ML-r²SCAN gives a (0001)-oriented surface of rhombohedral Mn3Mo5 intermetallic [#166] an E_surf of 2.63 J m-2.
ML-r²SCAN predicts that the (001) surface of TaNbPd [Pm] has an E_surf of 1.92 J m-2.
ML-r²SCAN predicts that a (100)-oriented surface of orthorhombic Ag3Au3In intermetallic [#40] has an E_surf of 0.84 J m-2.
ML-r²SCAN predicts that the orthorhombic SiZr2O6 (130) surface [#65] has an E_surf of 0.88 J m-2.
ML-r²SCAN gives the monoclinic La4InRuPt4Au3 (20-1) surface [#8] an E_surf of 1.02 J m-2.
ML-r²SCAN gives a (30-31)-oriented surface of hexagonal thulium cobalt boride (TmCo3B2) [#191] an E_surf of 2.66 J m-2.
ML-r²SCAN gives the (011) surface of Ta3GaB [Cmcm] an E_surf of 2.91 J m-2.
ML-r²SCAN gives a (001)-oriented surface of monoclinic copper magnesium gallium sulfide (CuMg2GaS4) [#8] an E_surf of 0.51 J m-2.
ML-r²SCAN predicts that a (100)-oriented surface of cubic indium hafnium oxide (InHf3O) [#221] has an E_surf of 1.32 J m-2.
ML-r²SCAN gives a (10-17)-oriented surface of rhombohedral lanthanum hafnium oxide (La4Hf3O12) [#148] an E_surf of 1.13 J m-2.
ML-r²SCAN predicts that the (101) surface of ThZrN2Te [P21/m] has an E_surf of 0.86 J m-2.
ML-r²SCAN gives a (10-13)-oriented surface of hexagonal vanadium cobalt silicide (VCoSi) [#194] an E_surf of 2.32 J m-2.